ML-r²SCAN gives Ba₂Y₃Pt₂ (space group C2/m) an imaginary dielectric function ε2 (interband only) at 3 eV of 6.2.
ML-r²SCAN predicts that SrNi₂Sn₂ (space group P4/nmm) has an imaginary dielectric function ε2 (interband only) at 3 eV of 7.4.
ML-r²SCAN predicts that Hf3Ga8 (space group C2/m) has an imaginary dielectric function ε2 (interband only) at 3 eV of 24.
ML-r²SCAN gives Sc₄PdAuGa₂ (space group P4/mmm) an imaginary dielectric function ε2 (interband only) at 3 eV of 11.
ML-r²SCAN gives Ba₂Zn₃Ge₅ (space group Ibam) an imaginary dielectric function ε2 (interband only) at 3 eV of 17.
ML-r²SCAN gives Hg₂InGa (space group I4̄2d) an imaginary dielectric function ε2 (interband only) at 3 eV of 9.
ML-r²SCAN gives Y₆NiAg₂ (space group C2/m) an imaginary dielectric function ε2 (interband only) at 3 eV of 9.
ML-r²SCAN predicts that Mn₂Ni₃Zn (space group R3̄m) has an imaginary dielectric function ε2 (interband only) at 3 eV of 13.